Machine-learning estimates, not calculations

| formula | theory | work of separation [J/m²] |
|---|---|---|
| hexagonal Ti(0001)/hexagonal Re(0001) stack | ML-estimated r²SCAN+rVV10 | 5.58 |